Neural-network predictions for known or invented materials (not calculations).

Within ML-r²SCAN+rVV10, the Ba_Sc + Sc_Ba antisite pair in Ba<sub>3</sub>Sc<sub>2</sub>O<sub>6</sub> (No. 139) (charge: 0) is found to have a ΔE for site exchange of a nearby atom pair of 3.09 eV.